Surrogate-model predictions

Q: What does estimated HSE06 give for the (Ca_Hf + Nᵢ) complex in m-HfO₂ (remark: shallow levels aren't counted)?
A: The (3-/5-) thermodynamic transition level above the valence band edge is 4.14 eV.

Q: What does ML-HSE06 give for the (O_N + Ta_Si) complex in beta-Si₃N₄ (P6₃/m, No. 176) (remark: shallow levels aren't counted)?
A: The (2-/4-) thermodynamic transition level above the valence band edge is 5.63 eV.